Estimates, from a fitted model

# ML-estimated elastic stiffness c_11 [gigapascals]; ML-estimated bulk modulus [GPa]; ML-estimated heat of formation [eV/atom]; ML-estimated Young's modulus [gigapascals]
Ca3MgNb2O9 (Pm-3m) | 263 142 -3.2 215
PrCd2Os2C | 218 130 -0.14 145
Co3.62Mn0.38 (Im-3m) | 232 165 -0.04 212
Fe2.925Ca0.081Mg0.0552Ba0.0138Al1.9Si3O12 | 303 178 -2.8 235
KBr2Cl | 15.3 10.9 -1.2 13.4
Ir0.13Os0.87 | 727 398 -0.04 654
K3Cr2AgO8 | 53 34.1 -1.8 32.6
Ho2Zr2O7 | 316 169 -3.8 234
Fe0.18Ni0.82 | 247 184 -0.08 219
Cs0.92Li0.08NiCl3 | 36.2 22.0 -1.6 26.0
PbCd0.29Nb0.71O3 | 134 93 -2.1 107
Zr0.92Hf0.08B2 | 570 239 -1.1 514
Be3CoCl2O9 | 107 41.8 -1.3 62
CsWCl7 | 17.8 11.8 -1.3 16.4
Gd4ErV2 | 76 47.2 -0.03 59
LiBrO3 | 67 30.4 -0.74 48.0